About these data: all values are estimated by a machine-learned model of the named method and are neither calculated nor measured. Some random noise has been added.

Note on Ir(111) on MgWO4(010) with an amount of oxygen equivalent to 0.85 ML between them (remark: not checked against measurements): relaxed separation work with estimated r2SCAN meta-GGA is 0.1 J m⁻².
Method: estimated r2SCAN meta-GGA; property: film-substrate work of separation (including relaxation, with the impurity remaining on the surface where it is more stable); structure: the Nb(110)/La2O3(0001) interface with 12.8 atoms of chlorine per square nanometre (remark: not checked against measurements); value: 0.7 J m⁻².
Evaluating the work of separation (relaxed separated slabs minus the joined interface, per unit area, with the impurity on its preferred side) for the Be(0001)/B-terminated NbB2(0001) boundary decorated with 5.2e14 atoms/cm² of sulfur (remark: not checked against measurements) with estimated r2SCAN meta-GGA gives about 0.2 J m⁻².
Property: separation energy per unit area (after relaxation, impurity kept on the side that minimizes the energy); system: the Rh(111)/MoN(10-11) stack with 0.40 ML of carbon between the layers (remark: this method has passed no lab check, and failed one on pairs that react); estimated r²SCAN+rVV10 value: 3.6 J m⁻².
We report the estimated r2SCAN meta-GGA work of separation (relaxed separated slabs minus the joined interface, per unit area, with the impurity on its preferred side) for the Mo(110)/baddeleyite-type HfO2(111) interface after the addition of 8.2 atoms/nm² of sulfur (remark: not checked against measurements) as 0.1 J m⁻².
The table lists the estimated r2SCAN meta-GGA relaxed separation energy per unit area for Bi(0001) bonded to Ta2Si(101) with an amount of nitrogen equivalent to 2.00 ML in between (remark: not checked against measurements) as 0.2 J m⁻².
For Bi2O3(-101) coated with Ni(111), with oxygen at 0.58 monolayer coverage at the boundary (remark: this method failed a lab check: a work of adhesion's change between two substrates), estimated r²SCAN+rVV10 gives the relaxed separation work (lower of the values for leaving the impurity on the film or on the substrate) as about 0.7 J m⁻².
Estimated r2SCAN meta-GGA relaxed adhesion energy (work per area to split the interface, minimized over which surface keeps the impurity) for Ta(110) on MoSi2(001) with 7.6 manganese atoms per square nanometre between them (remark: not checked against measurements): 4.20 J m⁻².
The estimated r²SCAN+rVV10 data give the work of separation (relaxed separated slabs minus the joined interface, per unit area, with the impurity on its preferred side) for the Nb(110)/LiF(110) interface with a sheet density of 3.0e14 sulfur atoms per cm² (remark: this method failed a lab check: a work of adhesion's change between two substrates) as 0.53 J m⁻².
Using estimated r²SCAN+rVV10, we find that the separation energy per unit area (after relaxation, impurity kept on the side that minimizes the energy) for the NiAl(110)/Si-terminated Ti3SiC2(0001) interface with 0.31 ML of nitrogen (remark: this method has passed no lab check, and failed one on pairs that react) is 2.5 J m⁻².
For the Be(0001)/Nb-terminated NbB2(0001) boundary decorated with boron impurities at 1.4e15 cm⁻² (remark: not checked against measurements), the estimated r2SCAN meta-GGA work of separation (relaxed separated slabs minus the joined interface, per unit area, with the impurity on its preferred side) is about 3.7 J m⁻².
For the separation energy per unit area (after relaxation, impurity kept on the side that minimizes the energy) of the Ag(111)-on-VN(001) interface carrying 8.4 chromium atoms per square nanometre (remark: not checked against measurements), estimated r2SCAN meta-GGA yields 2.1 J m⁻².
